Surrogate-model predictions

monoclinic HfO2, La on Hf's site next to interstitial F / ML-estimated HSE06 / pair binding energy at total charge 0: 1.79 eV